Predictions of a model fitted to DFT:

With ML-r²SCAN+U and HSE06, we obtain for the cesium zinc palladium fluoride CsZnPdF5 [Imma, no. 74] a total (electronic + ionic) dielectric constant of 7.3.
With an ML model of the study of a defect (r²SCAN, against HSE06's band edges), we obtain for a Zn-on-Ga antisite defect in copper zinc gallium telluride CuZn2GaTe4 [I-42m, no. 121] (remark: further charges may be stable) a mid-gap defect formation energy in the most favourable chemical-potential limit of -0.25 eV.
With ML-HSE, we obtain for the (051) Cu2SSiTe2 surface [Imm2, no. 44] (from the bulk band edges) a valence band maximum below the vacuum level of 5.24 eV.
With ML-r²SCAN+rVV10 with HSE06 band edges, we obtain for ZnF2 (100) [P4_2/mnm] deposited on CeO2 (110) [Fm-3m] a barrier height for holes going from ZnF2 to CeO2 of -1.92 eV.
With ML-r²SCAN+rVV10 with HSE06 band edges, we obtain for ZnO2H2 (010) [P2_12_12_1] deposited on ScAlN2 (010) [Pmc2_1] [wurtzite (10-10)] a barrier height for holes going from ZnO2H2 to ScAlN2 of -2.12 eV.
With ML-r²SCAN+rVV10 with HSE06 band edges, we obtain for a Co (111) [Fm-3m]/CdSnAs2 (110) [I-42d] stack (remark: this method failed a lab check) a barrier height Φ_Bn of -0.46 eV.
With ML-RPBE, we obtain for the (001) surface of rhodium indium germanide Rh2InGe [Pmmn, no. 59] a RPBE adsorption energy of H of -0.21 eV.
With ML-r²SCAN+rVV10, we obtain for the (001) surface of silver magnesium bismuth selenide AgMg2BiSe4 [I-42m, no. 121] a surface energy per unit area of 0.48 J m-2.
With ML-r²SCAN, we obtain for H2KSe2Tl [I4/m, no. 87] an electron effective mass m* of 0.31 m_e.
With ML-r²SCAN+rVV10, we obtain for Li4Rh8SbTe3 [I4/m] a predicted band gap E_g of 0.00 eV.
With ML-r²SCAN, we obtain for intermetallic Rh2PtSn [Pmmn, no. 59] a bulk modulus B_0 of 220 GPa.
Calculations on the barium terbium telluride BaTb2Te4 [Pnma, no. 62] with ML-r²SCAN+rVV10 yield an effective mass (holes) of 0.53 m_e.
With ML-r²SCAN, we obtain for BaGa in contact with amorphous Al2O3 (remark: a learned potential made the glass) a work of separation W_sep without relaxation of 1.90 J m-2.
With ML-RPBE, we obtain for the (310) surface of Ti2Fe5AlB2 [P4/mbm] a RPBE-calculated adsorption energy E_ads for CO of -2.18 eV.
With ML-RPBE, we obtain for the (11-20) Ag2Ho2PTe4 surface [P3, no. 143] a RPBE adsorption energy of H of 0.10 eV.
Calculations on an InAs/InAlSb (31.25% In) heterostructure grown on In0.25Ga0.75Sb(001) with ML-HSE06 + spin-orbit coupling (remark: this method failed a lab check) yield a barrier height for electrons going from InAs to In0.3125Al0.6875Sb of 1.52 eV.
With ML-r²SCAN, we obtain for CrHgO6Te [P312, no. 149] an effective mass (holes) of 3.5 m_e.
With ML-r²SCAN, we obtain for a neutral vacancy on the Fe sublattice in intermetallic VFe4Au [F-43m, no. 216] (Fe-rich) a formation energy E_f of 1.69 eV.
Calculations on BrF3Si [Cmc2_1, no. 36] with ML-r²SCAN yield an electronic contribution to the dielectric constant from r2SCAN of 2.06.
With ML-HSE, we obtain for Tl(PoO3)F [Cm] a predicted band gap E_g of 2.82 eV.
Calculations on the (112) surface of zirconium scandium titanium nitride Zr6Sc2TiN5 [P4/mmm, no. 123] with ML-r²SCAN yield a surface energy per unit area of 1.90 J m-2.
With ML-r²SCAN, we obtain for the (001) surface of silver indium sulfide AgIn5S8 [P-42m, no. 111] a valence band maximum below the vacuum level of 6.13 eV.
With ML-r²SCAN0, we obtain for the sodium lutetium fluoride NaLuF4 [P-3, no. 147] an ion-clamped dielectric constant of 2.13.
Calculations on Co2GeP [P2_1/c, no. 14] with ML-HSE yield a predicted band gap E_g of 0.00 eV.
With ML-r²SCAN, quasi-harmonic to first order, we obtain for N4SiSr2Ti [P-1, no. 2] a r2SCAN-calculated average linear thermal expansivity at room temperature of 7.3 ×10⁻⁶ K⁻¹.
With ML-r²SCAN with HSE06's shift, we obtain for melt-quenched amorphous Al0.58Si0.42OxNy (N/(N+O) = 0.62) (remark: a learned potential made the glass; this method failed a lab check) a predicted optical band gap E_g from the Tauc plot of 4.68 eV.
With ML-r²SCAN, we obtain for a neutral vacancy on the O sublattice in bismuth rhodium oxide Bi3Rh5O12 [Ia-3d, no. 230] (O-rich) a formation energy E_f of 2.77 eV.
Calculations on the (310) AgSb2Se6TlZn2 surface [I222, no. 23] with ML-r²SCAN yield a valence band maximum below the vacuum level of 5.44 eV.
Calculations on the (100) surface of Ru2Bi5 [C2/c] with ML-r²SCAN yield an E_vac − E_F of 4.12 eV.
Calculations on MoO4S2 [P4/nmm, no. 129] with ML-r²SCAN+U yield a predicted band gap E_g of 0.32 eV.
With ML-r²SCAN, we obtain for a neutral vacancy on the Mg sublattice in intermetallic Ba6Mg2In [Immm, no. 71] (Mg-rich) a formation energy E_f of 0.20 eV.
Calculations on Mg on the Cu site in cuprite (Cu2O) with ML-r²SCAN (remark: further charges may be stable) yield a (+/0) CTL above the VBM of 1.63 eV.